A fitted model's guesses for possibly hypothetical materials (not simulated directly).

P-3m1 TiSe2(0001) on Fm-3m KF(100) / ML-r²SCAN+rVV10 with HSE06 band edges (remark: this method failed a lab check) / electron barrier: 5.53 eV